These notes report only estimates from a machine-learned model of what the named methods would give, not calculations or measurements. Some random noise has been added.

The ML-predicted r2SCAN prediction for the energy of segregation (dopant at the optimal interface site minus dopant in the semiconductor) of substitutional Sb at the plane of contact between K and Si(001) (remark: an idealized interface) is -1.7 eV.
As for C on a host lattice site in the first coordination shell of the N_Si substitutional defect in Si (Fd-3m) (remark: all defects neutral), the binding energy with ML-predicted HSE06 comes out at 0.7 eV.
Next is the 1NN complex of Nb at an interstitial site with Sn at a site normally held by Si in SiGe (F-43m), where ML-predicted HSE06 puts the neutral-pair binding energy (positive when the pair is more stable than its separate neutral parts) at about 0.08 eV.
Going by ML-predicted HSE06, the neutral-interstitial binding energy for one Mo atom in an interstitial position trapped by the vacancy-centred Sn4V cluster in Ge (Fd-3m) should be 2.5 eV.
Here the work of adhesion (energy per area to part the interface into relaxed surfaces, leaving the impurity where the energy is lower) for Mo(110) on YF3(010) (β-YF3 structure) with Al at 10.8 atoms per nm² where the two meet (remark: not checked against measurements) is given by ML-predicted r2SCAN as 0.39 J/m2.
In the ML-predicted HSE06 description of Cr on the Si sublattice in the first coordination shell of Bi substituting for Si in SiGe, the binding energy (neutral pair relative to its separate neutral parts, positive if bound) is about 0.8 eV.
[ML-predicted r2SCAN] The relaxed film-substrate work of separation for La(111) on HfC(001) (rock salt structure) with B at 1 monolayer coverage between them (remark: not checked against measurements) is 2.6 J/m2.
Result for the Zn(0001)/W-ended WC(0001) (tungsten carbide structure) boundary decorated with H at a coverage of 0.44 ML (remark: this method has passed no lab check, and failed one on pairs that react), ML-predicted r2SCAN+rVV10 level, relaxed work of separation: 1.7 J/m2.
This section concerns the interface between TiN(001) and Al-ended Ti2AlC(0001) (211 MAX structure) containing H at a dose of 6.2e14 cm^-2 (remark: this method has passed no lab check, and failed one on pairs that react), whose relaxed separation work (lower of the values for leaving the impurity on the film or on the substrate) in ML-predicted r2SCAN+rVV10 is 1.2 J/m².
Question: For one Hf atom in place of a host Al atom immediately neighbouring an extra Co atom between lattice sites in Al2O3 (C2/m), what is the pair binding strength (energy by which the neutral pair lies below its separate neutral constituents) in ML-predicted HSE06? Answer: 0.9 eV.
